Estimates from a network trained on simulations for possibly hypothetical materials.

ML-r²SCAN gives rhombohedral Y2Mg4Cu2O9 [R-3, no. 148] a me* of 4.9 m_0. ML-r2SCAN+rVV10 predicts that monoclinic Ca7CdGa16Br32 [Pm, no. 6] has a me* of 0.84 m_0. ML-r2SCAN+rVV10 with HSE06 band edges predicts that P4/mmm TiAl(001) on F-43m BeTe(110) (remark: this method failed a lab check) has a Schottky barrier height for electrons of 1.02 eV. ML-HSE gives TlSmSe2 [R-3m] a high-frequency relative permittivity of 7.26. ML-r²SCAN predicts that AlSi2AsTe6 [R3] has a high-frequency relative permittivity of 12.7. ML-r²SCAN predicts that cubic SrAgMn4 [F-43m, no. 216] has a formation energy per atom of 0.14 eV/atom. ML-r²SCAN gives a neutral C monovacancy (V(C)) in cubic Hf3Sc3Nb2C8 [F-43m, no. 216] (C-rich) an E_f of -0.15 eV. ML-r²SCAN predicts that hexagonal Hf5ZrIn6 [P6/mmm, no. 191] has a shear elastic modulus of 63 GPa. ML-r²SCAN gives the (100) monoclinic VCr2Pd8 surface [C2/m, no. 12] a meta-GGA (r2SCAN) adsorption energy for *F of -1.09 eV. ML-r2SCAN with hybrid band edges gives the a-Hf0.8Al0.2O1.9/GaN heterojunction (remark: a learned potential made the glass; this method failed a lab check) a conduction band offset (Hf0.8Al0.2O1.9 relative to GaN) of 2.03 eV. ML-r2SCAN with HSE06 band edges predicts that an O substitutional on F (O(F)) in rhombohedral CdSnF6 [R-3, no. 148] (remark: further charges may be stable) has a (-/0) CTL above the VBM of 4.21 eV. ML-r²SCAN gives orthorhombic Hf10AlGaRu12 [Immm, no. 71] a formation energy per atom of -0.84 eV/atom.